compound; symmetry; case; functional; remark; result
film of rhombohedral MgTiO3(0001) on rhombohedral Ba2PCl(10-14); -; -; ML-r2SCAN+rVV10 with HSE06 band edges; -; conduction offset (film less substrate) -0.33 eV
hexagonal PtSn(10-10) deposited on tetragonal MnIr(112); -; -; ML-r2SCAN+rVV10; -; contact potential 0.10 eV
amorphous Si62Ti29Al9 oxide; -; -; ML-r2SCAN with HSE06's shift; "a learned potential made the glass; this method failed a lab check"; refractive index at 633 nm 1.674
ZnGaO(BO3); Pmc21, no. 26; -; ML-r2SCAN+U shifted to the HSE06 gap; -; Abbe number 55.6
Mg10ZnHgS12; Aea2, no. 41; -; ML-DFT-r2SCAN; -; electronic polarisability 57.7 Å³ per formula unit
Fr2Nb(SO4)F3; P212121, no. 19; -; ML-r2SCAN + SOC; -; r2SCAN gap with the coupling 3.86 eV
Ca3Sb2IrIn3; P-62m, no. 189; -; ML-DFT-r2SCAN; -; least unscreened plasma energy over polarisations 2.41 eV
VRh4Al5; P4/mmm, no. 123; -; ML-DFT-r2SCAN; -; elastic constant (C44) 129.3 GPa
Sr2ScVO6; Fm-3m, no. 225; -; ML-r2SCAN and r2SCAN+rVV10; -; highest polar longitudinal frequency 767 cm-1
La6Sb2AsS3; R-3m, no. 166; -; ML-r2SCAN+rVV10; -; interband ε2 (1.25 eV) 2.09
Y4ZrIn5; P4/mmm, no. 123; -; ML-DFT-r2SCAN; -; least unscreened plasma energy over polarisations 2.44 eV
Co4Ge; I4/m, no. 87; -; ML-DFT-r2SCAN; -; volume 11.4 Å³ per atom
LiCoSe2; P21/m, no. 11; -; ML-DFT-r2SCAN; -; gap slope with pressure -9 meV/GPa
BaFe2La3; P6/mmm; -; ML-DFT-r2SCAN; -; interband ε2 (0.5 eV) 60
Nb5Se2; I4/mmm, no. 139; -; ML-r2SCAN+rVV10; -; Poisson ratio 0.287
Ti5Ta2Pd; Fmm2, no. 42; -; ML-DFT-r2SCAN; -; unscreened plasma energy of free electrons 3.80 eV
PrAlSi2; P-3m1, no. 164; -; ML-DFT-r2SCAN; -; longitudinal sound speed 5.59 km/s
TmZn2; Imma, no. 74; -; ML-DFT-r2SCAN; -; interband ε2 (3 eV) 8.0
Bi3TaO7; I41/acd, no. 142; -; ML-DFT-r2SCAN; -; strongest infrared line's intensity 3499 km/mol
Nd4Ni2Fe; I4/mcm, no. 140; -; ML-DFT-r2SCAN; -; interband ε2 (5 eV) 5.55
Th10Ge3Te3; P-62m, no. 189; -; ML-DFT-r2SCAN; -; transverse sound speed 1.90 km/s
Y2WO6; P2/c; neutral W vacancy, W-rich; ML-DFT-r2SCAN; -; change of net moment 0.03 μB
TlF3; Cmc21, no. 36; -; ML-DFT-r2SCAN; -; electron density of states mass 0.36 m_e
Zr2AlGe; P21/m, no. 11; -; ML-DFT-r2SCAN; probably metallic, and in good metals electrons carry most of the heat; minimum lattice thermal conductivity 1.01 W/(m K)